compound  functional  remark  effective work function (EWF) [eV]
Sr3Ba/a-Al2O3  ML-r²SCAN  a learned potential made the glass; this method failed a lab check  3.27
PtSi/a-HfO2  ML-r²SCAN  a learned potential made the glass; this method failed a lab check  4.15
Ni3Pt on amorphous Al2O3  ML-r²SCAN  a learned potential made the glass; this method failed a lab check  4.69
WZr on amorphous Al2O3  ML-r²SCAN  a learned potential made the glass; this method failed a lab check  3.70
Ba3Al on amorphous HfSiO4  ML-r²SCAN  a learned potential made the glass; this method failed a lab check  3.60
Y3Ru on amorphous HfSiO4  ML-r²SCAN  a learned potential made the glass; this method failed a lab check  3.71
Os3Y on amorphous HfO2  ML-r²SCAN  a learned potential made the glass; this method failed a lab check  3.61
Ag3Ti/a-SiO2  ML-r²SCAN  a learned potential made the glass; this method failed a lab check  3.93
Tl3Al/a-HfO2  ML-r²SCAN  a learned potential made the glass; this method failed a lab check  3.63
Ca3La/a-Al2O3  ML-r²SCAN  a learned potential made the glass; this method failed a lab check  3.29
crystalline Ir3Sc/a-HfO2, interfacial oxygen 7 nm⁻²  ML-r²SCAN  a learned potential made the glass; this method failed a lab check  5.01
Cd3Sr/a-HfO2  ML-r²SCAN  a learned potential made the glass; this method failed a lab check  3.32
Zn3Sb/a-HfO2, interfacial oxygen 7 nm⁻²  ML-r²SCAN  a learned potential made the glass; this method failed a lab check  4.55
Ba3Y on amorphous SiO2  ML-r²SCAN  a learned potential made the glass; this method failed a lab check  2.83
crystalline AlHfN2/a-ZrO2  ML-r²SCAN  a learned potential made the glass; this method failed a lab check  3.61
largely disordered BiSr on amorphous HfO2  ML-r²SCAN  a learned potential made the glass; this method failed a lab check  3.51
crystalline Ca3RhN4 on amorphous HfO2 with 2 O/nm² between them  ML-r²SCAN  a learned potential made the glass; this method failed a lab check  3.91
crystalline PtWN2 on amorphous ZrO2  ML-r²SCAN  a learned potential made the glass; this method failed a lab check  4.45
Fe3Cr/a-ZrO2, interfacial oxygen 2 nm⁻²  ML-r²SCAN  a learned potential made the glass; this method failed a lab check  4.29
crystalline TaVP2/a-HfO2  ML-r²SCAN  a learned potential made the glass; this method failed a lab check  4.06
BaTa/a-ZrO2, interfacial oxygen 7 nm⁻²  ML-r²SCAN  a learned potential made the glass; this method failed a lab check  3.44
GaTi/a-HfO2  ML-r²SCAN  a learned potential made the glass; this method failed a lab check  3.78
BaSr/a-HfO2  ML-r²SCAN  a learned potential made the glass; this method failed a lab check  3.24
crystalline NbW/a-ZrO2, interfacial oxygen 7 nm⁻²  ML-r²SCAN  a learned potential made the glass; this method failed a lab check  4.12